Learned estimates of DFT results for possibly hypothetical materials:

| crystal | space group | case | method | IP [eV] |
|---|---|---|---|---|
| CaCd2As2 (112) | No. 142 | - | ML-r²SCAN+rVV10 | 4.31 |
| CsAlSi2As4 | P2 | (001) surface | ML-DFT (r2SCAN) | 1.73 |
| Ag2MgCl4 (211) | No. 227 | - | ML-r²SCAN+rVV10 | 6.57 |
| InGa3Sb3As | P63mc | (10-10) surface | ML-DFT (r2SCAN) | 4.76 |
| CdGa2Se4 (111) | No. 227 | - | ML-DFT (r2SCAN) | 5.55 |
| ZnB2S2O2 (010) | No. 26 | - | ML-r²SCAN+rVV10 | 6.43 |
| RbSnGeSiP3 (010) | No. 62 | - | ML-r²SCAN+rVV10 | 3.40 |
| Cs5Zn8Cd12P15 | P-1 | (001) surface | ML-r²SCAN+rVV10 | 1.76 |
| In4Al2S9 (21-30) | No. 185 | - | ML-r²SCAN+rVV10 | 6.23 |
| AlNbO4 (011) | No. 63 | - | ML-DFT (r2SCAN) | 7.88 |
| ordered Tl3Te1.5S0.5 (001) | No. 12 | - | ML-DFT (r2SCAN) | 4.20 |
| K2ZnF4 | Ama2 | (010) surface | ML-DFT (r2SCAN) | 6.17 |